Surrogate-model predictions

* orthorhombic Ta5B6 (010)/tetragonal K2PtCl4 (001) interface: ML-estimated r2SCAN+rVV10 (remark: this method failed a lab check: work of separation) interfacial work of separation 0.34 J/m^2
* tetragonal LaCuOSe (101)/orthorhombic TlAgTe (100) interface: ML-estimated r2SCAN+rVV10 interfacial work of separation 0.75 J/m^2
* cubic RhSi (100)/hexagonal Hf (0001) interface: ML-estimated r2SCAN+rVV10 interfacial work of separation 4.13 J/m^2
* orthorhombic CoB (001)/zinc-blende ZnTe (100) interface: ML-estimated r2SCAN+rVV10 (remark: this method failed a lab check: work of separation) interfacial work of separation 1.39 J/m^2